Machine-learning estimates, not calculations

Calculations on Ti2AlC(0001) deposited on Cs2PtCl6(111) with surrogate r2SCAN+rVV10 (remark: this method failed a lab check: work of separation) yield an ideal work of separation of 1.86 J/m^2.